- In15CoSe16S8 in P1: ML-hybrid DFT (HSE06) estimated band gap 1.52 eV
- SrVF6 in P-1: ML-hybrid DFT (HSE06) estimated band gap 3.23 eV
- RbMg4B3N6 in C2/m: ML-hybrid DFT (HSE06) estimated band gap 3.59 eV
- MgAu2SiTeS3 in Cm: ML-hybrid DFT (HSE06) estimated band gap 1.28 eV
- Zr4Mn2TaSbO11F in I4mm: ML-hybrid DFT (HSE06) estimated band gap 0.92 eV
- CrMo2O8 in Cm: ML-hybrid DFT (HSE06) estimated band gap 2.23 eV
- Na3Mg2H12RuRh in P-421m: ML-DD-r2SCANH with spin-orbit coupling estimated band gap 4.45 eV
- Sr3SbAs in P21/c: ML-hybrid DFT (HSE06) estimated band gap 1.30 eV
- Rh2Ge3Se3 in R-3: ML-hybrid DFT (HSE06) estimated band gap 0.99 eV
- RbMg4BiSb2 in P4/mmm: ML-hybrid DFT (HSE06) estimated band gap 1.23 eV
- Cd2TeO in Pna21: ML-hybrid DFT (HSE06) estimated band gap 0.85 eV
- Cs2CuCl4·2H2O in P42/mnm: ML-hybrid DFT (HSE06) estimated band gap 3.48 eV
- RbTbSe2 in R-3m: ML-hybrid DFT (HSE06) (remark: 4f levels left out) estimated band gap 2.72 eV
- BaCd2Y6O12 in P-6: ML-PBE0 estimated band gap 4.83 eV
- Cu2Si2O5 in P21/c: ML-GW (G0W0@r2SCAN) estimated band gap 3.47 eV
- RbTaO3 in P4/mbm: ML-GW (G0W0@r2SCAN) estimated band gap 3.78 eV
- AgLaSnS3 in Pnma: ML-hybrid DFT (HSE06) estimated band gap 1.94 eV
- K2Zn13S14 in P-4m2: ML-hybrid DFT (HSE06) estimated band gap 2.94 eV
- C2H8BiGeNS4 in P21: ML-hybrid DFT (HSE06) estimated band gap 2.95 eV
- KUI6 in P-31m: ML-hybrid DFT (HSE06) estimated band gap 1.76 eV
- Rb2NaInBr4 in P2/m: ML-hybrid DFT (HSE06) estimated band gap 3.54 eV
- Li2SrMg2Si2 in R-3m: ML-hybrid DFT (HSE06) estimated band gap 0.18 eV
- Ge4SeS3 in P-1: ML-hybrid DFT (HSE06) estimated band gap 1.59 eV
- Cu3Bi5Rh2Se5 in C2: ML-hybrid DFT (HSE06) estimated band gap 0.00 eV
- La2AgCuO2S2 in P-4m2: ML-hybrid DFT (HSE06) estimated band gap 2.59 eV
- Ag5Br2F3 in P1: ML-hybrid DFT (HSE06) estimated band gap 1.61 eV
- ZnInAsS in Pca21: ML-hybrid DFT (HSE06) estimated band gap 1.43 eV
- ZnBe4Se5 in P21: ML-G0W0 with spin-orbit coupling estimated band gap 4.45 eV
- SrV(AsO4)2 in I-4: ML-hybrid DFT (HSE06) estimated band gap 3.36 eV
- NaI·H2O in Pmma: ML-hybrid DFT (HSE06) estimated band gap 4.83 eV
- SrGeAs2 in P3m1: ML-hybrid DFT (HSE06) estimated band gap 0.00 eV
- Co2CuRh3Se10 in C2/m: ML-hybrid DFT (HSE06) estimated band gap 0.00 eV